Fe(110) on top of zinc blende-structured SiC(110) by ML-r²SCAN+rVV10 -> equilibrium interfacial distance d0 1.81 angstrom
Ag(111) on B-ended TiB2(0001) (aluminium diboride structure) by ML-r²SCAN+rVV10 -> equilibrium interfacial distance d0 2.16 angstrom
NiAl(110) on top of Ta-terminated TaB2(0001) by ML-r²SCAN+rVV10 -> equilibrium interfacial distance d0 2.16 angstrom
RuAl(110) on top of BeAl2O4(100) by ML-r²SCAN+rVV10 -> equilibrium interfacial distance d0 1.92 angstrom
Ni(001) on top of SnO2(110) by ML-r²SCAN+rVV10 -> equilibrium interfacial distance d0 1.46 angstrom
Pb(111) on top of Ti-terminated Ti5Si3(10−11) by ML-r²SCAN+rVV10 -> equilibrium interfacial distance d0 1.82 angstrom
Pt(111) on top of LaGaO3(100) by ML-r²SCAN+rVV10 -> equilibrium interfacial distance d0 1.95 angstrom
CuPd(110) on Y2Si2O7(111) (thortveitite structure) by ML-r²SCAN+rVV10 -> equilibrium interfacial distance d0 1.92 angstrom
Au(001) on top of TaSi2(0001) by ML-r²SCAN+rVV10 -> equilibrium interfacial distance d0 2.11 angstrom
Re(0001) on top of MoB(110) by ML-r²SCAN+rVV10 -> equilibrium interfacial distance d0 1.68 angstrom
Mo(110) on O-ended PdCoO2(0001) (delafossite structure) by ML-r²SCAN+rVV10 -> equilibrium interfacial distance d0 1.73 angstrom
Ti(0001) on top of MgAl2O4(001) by ML-r²SCAN+rVV10 -> equilibrium interfacial distance d0 1.80 angstrom
Pt(001) on top of Li3PO4(110) by ML-r²SCAN+rVV10 -> equilibrium interfacial distance d0 2.19 angstrom
Ca(111) on top of YVO4(100) by ML-r²SCAN+rVV10 -> equilibrium interfacial distance d0 1.36 angstrom
Mo(110) on top of Y-terminated YB2(0001) by ML-r²SCAN+rVV10 -> equilibrium interfacial distance d0 2.71 angstrom
Al(111) on top of LiNbO3(11−20) by ML-r²SCAN+rVV10 -> equilibrium interfacial distance d0 1.59 angstrom
Nb(110) on top of MoSi2(110) by ML-r²SCAN+rVV10 -> equilibrium interfacial distance d0 2.18 angstrom
Sn(100) on top of corundum-structured In2O3(0001) by ML-r²SCAN+rVV10 -> equilibrium interfacial distance d0 2.19 angstrom
Pt(111) on top of YF3(001) by ML-r²SCAN+rVV10 -> equilibrium interfacial distance d0 2.29 angstrom
Pd(001) on top of Pd2Si(11−21) by ML-r²SCAN+rVV10 -> equilibrium interfacial distance d0 1.60 angstrom
Ir(111) on top of NiSi2(111) by ML-r²SCAN+rVV10 -> equilibrium interfacial distance d0 1.86 angstrom
CuPd(110) on PtSi(210) (MnP structure) by ML-r²SCAN+rVV10 -> equilibrium interfacial distance d0 1.61 angstrom
Os(0001) on SiC(110) (zinc blende structure) by ML-r²SCAN+rVV10 -> equilibrium interfacial distance d0 1.96 angstrom
Os(0001) on top of rutile-structured GeO2(101) by ML-r²SCAN+rVV10 -> equilibrium interfacial distance d0 1.81 angstrom
Zn(0001) on top of LiF(001) by ML-r²SCAN+rVV10 -> equilibrium interfacial distance d0 3.00 angstrom
Au(001) on top of MoSi-terminated Mo3Si(001) by ML-r²SCAN+rVV10 -> equilibrium interfacial distance d0 1.85 angstrom
In(101) on top of HfGeO4(112) by ML-r²SCAN+rVV10 -> equilibrium interfacial distance d0 1.83 angstrom
Rh(001) on top of HfC(110) by ML-r²SCAN+rVV10 -> equilibrium interfacial distance d0 1.72 angstrom
Ni(001) on top of BaO-terminated BaZrO3(001) by ML-r²SCAN+rVV10 -> equilibrium interfacial distance d0 2.35 angstrom
Ni(001) on top of CaMoO4(112) by ML-r²SCAN+rVV10 -> equilibrium interfacial distance d0 1.19 angstrom
Ni(111) on top of V-terminated SrVO3(001) by ML-r²SCAN+rVV10 -> equilibrium interfacial distance d0 1.90 angstrom
Sr(001) on top of BaF2(110) by ML-r²SCAN+rVV10 -> equilibrium interfacial distance d0 2.41 angstrom